Crystal, Symmetry, Case, Method, Adsorption energy of OH by HSE06+D4 [eV]
MoNiAl, Amm2, (100) surface, an ML model of the study of adsorption in HSE06+D4 (starting from r2SCAN's structures), -1.2